largely disordered Be3W electrode on HfSiO4; ML-DFT (r2SCAN) (remark: a learned potential made the glass; this method failed a lab check); effective work function: 4.11 eV
Au3Pt electrode on HfO2; ML-DFT (r2SCAN) (remark: a learned potential made the glass; this method failed a lab check); effective work function: 5.02 eV
V3Os electrode on ZrO2; ML-DFT (r2SCAN) (remark: a learned potential made the glass; this method failed a lab check); effective work function: 4.02 eV
crystalline TaAlC2 on amorphous HfO2; ML-DFT (r2SCAN) (remark: a learned potential made the glass; this method failed a lab check); effective work function: 4.41 eV
Nb3W on amorphous HfO2 with 2 O/nm² between them; ML-DFT (r2SCAN) (remark: a learned potential made the glass; this method failed a lab check); effective work function: 3.88 eV
crystalline MgNb electrode on HfO2; ML-DFT (r2SCAN) (remark: a learned potential made the glass; this method failed a lab check); effective work function: 3.47 eV
PtW on amorphous HfO2; ML-DFT (r2SCAN) (remark: a learned potential made the glass; this method failed a lab check); effective work function: 4.39 eV
GaSi on amorphous ZrO2 with 7 O/nm² between them; ML-DFT (r2SCAN) (remark: a learned potential made the glass; this method failed a lab check); effective work function: 4.03 eV
Sb3Mg electrode on SiO2; ML-DFT (r2SCAN) (remark: a learned potential made the glass; this method failed a lab check); effective work function: 3.72 eV
Tl electrode on HfSiO4; ML-DFT (r2SCAN) (remark: a learned potential made the glass; this method failed a lab check); effective work function: 3.98 eV
RhZr electrode on ZrO2; ML-DFT (r2SCAN) (remark: a learned potential made the glass; this method failed a lab check); effective work function: 3.79 eV
MoSc electrode on Al2O3; ML-DFT (r2SCAN) (remark: a learned potential made the glass; this method failed a lab check); effective work function: 3.46 eV